Estimates, from a fitted model

Columns: ML-estimated band gap [eV]; ML-estimated enthalpy of formation [eV per atom]; ML-estimated average volume per atom [Å³]
Co2.89Ni0.11O4: 1.5 -1.3 9.4
HgAg2(PS3)2: 2.2 -0.30 22
Cu0.53Pt0.027Fe0.513Cr2.05Se4: 0.56 -0.64 19.8
Rh1.8Sm0.2O3 (R-3c): 1.2 -1.2 10.7
AgAl3P2Se2: 2.2 -0.74 22
Ga0.9In0.1P: 2.2 -0.50 21
CuIn0.3Al0.7Te2: 1.7 -0.42 28
Ag4VSe4: 1.1 -0.31 23
As0.4P1.6PtO7: 2.5 -1.7 12.5
Ba2GeTe2S2 (P21/m): 1.8 -1.5 32
Tl2CdGeSe4: 1.5 -0.46 27
O3Ni3As4: 1.3 -0.79 13.4
RbPrSe1.97S0.03: 2.9 -2.0 33
Na3SbS2: 1.8 -0.9 25
HfK2Se3: 2.0 -1.5 30
LaBe3As3: 0.31 -0.69 17.5
Cs0.92Na0.08GaSe3: 2.1 -0.9 32
KAsSeO4: 4.2 -1.4 16.7
W2SeO5: 1.7 -1.8 16.1
In0.89Ga0.11As: 0.49 -0.30 27
KAgGeS3: 2.5 -0.71 25
Zn0.93Co0.07O: 3.3 -1.8 11.9
MgW2O7: 4.4 -2.4 16.1
KLi2ClO: 5.4 -2.0 16.1